1. amorphous Si76Sr15Ta9 oxide: ML-DFT-r2SCAN (remark: a learned potential made the glass) E_form -3.0 eV per atom
2. Zr4Ti3N4O2 [P63/mmc]: ML-r²SCAN+rVV10 Drude plasma energy ħΩ_p 2.7 eV
3. BiAlCdTe [Pca2_1]: ML-DFT-r2SCAN electronic part of the relative permittivity at the r²SCAN level 11
4. TiMnZr [Pnma], neutral manganese vacancy (V_Mn), Mn-rich conditions: ML-DFT-r2SCAN defect formation enthalpy ΔH_f 2.0 eV